# Approximate values from a learned model for possibly hypothetical materials (not calculations)

ML-r²SCAN+rVV10 run on BiLiNa2O4 in P-1 finished: me* = 0.51 m0
ML-r²SCAN+rVV10 run on Cs3CaCd2Cl9 in P-3m1 finished: me* = 0.40 m0
ML-r²SCAN run on AsPSiZn in I2_12_12_1 finished: me* = 0.38 m0
ML-r²SCAN run on BeGa2GeN4 in Pc finished: me* = 0.255 m0
ML-r²SCAN run on F7SiY in P2_1 finished: me* = 4.9 m0
ML-r²SCAN+rVV10 run on I6S8W in P-1 finished: me* = 2.69 m0
ML-r²SCAN+rVV10 run on Fr4LaGe4As3Se12 in P-1 finished: me* = 1.14 m0
ML-r²SCAN run on Al2AmSe4 in Cccm finished: me* = 0.49 m0
ML-r²SCAN+rVV10 run on Cs2H4O6Te in C2/c finished: me* = 0.58 m0
ML-r²SCAN+rVV10 run on K6EuI8 in Fm-3m finished: me* = 0.45 m0
ML-r²SCAN+rVV10 run on AgSbSe2 in R-3 finished: me* = 0.49 m0
ML-r²SCAN run on CuF7Ni in P-1 finished: me* = 2.8 m0